# Machine-learning estimates for materials that may not exist

We ran ML-r²SCAN on Al$_4$CuPdSc$_2$ (Amm2) and found that its universal anisotropy factor A$_U$ is 0.51.
We ran ML-r²SCAN on Co$_3$MoTi$_4$ (P4/mmm) and found that its universal anisotropy factor A$_U$ is 0.096.
When IrCaB$_4$ (Cmmm) is calculated with ML-r²SCAN, the universal anisotropy factor A$_U$ is 0.128.
We ran ML-r²SCAN on SmCoP (I4mm) and found that its universal anisotropy factor A$_U$ is 0.214.
When AlAgS$_2$Se$_6$ (C2) is calculated with ML-r2SCAN+rVV10, the universal anisotropy factor A$_U$ is 3.4.
We ran ML-r²SCAN on Mn2PdPt3 (P4/mmm) and found that its universal anisotropy factor A$_U$ is 0.62.
When RhPd5Au2 (I4/mmm) is calculated with ML-r²SCAN, the universal anisotropy factor A$_U$ is 0.86.
We ran ML-r²SCAN on RuY$_2$CaO$_6$ (P2$_1$/c) and found that its universal anisotropy factor A$_U$ is 0.64.
We ran ML-r²SCAN on Rh$_4$CaBa$_2$Sb$_3$ (P$\bar{4}$m2) and found that its universal anisotropy factor A$_U$ is 0.46.
When NdMgSi2 (I41/amd) is calculated with ML-r²SCAN, the universal anisotropy factor A$_U$ is 0.091.
We ran ML-r2SCAN+U+rVV10 on MnSn2F6 (P-1) and found that its universal anisotropy factor A$_U$ is 2.55.
When Mn4AlV12Ge3Ir18 (P4/mmm) is calculated with ML-r²SCAN, the universal anisotropy factor A$_U$ is 0.40.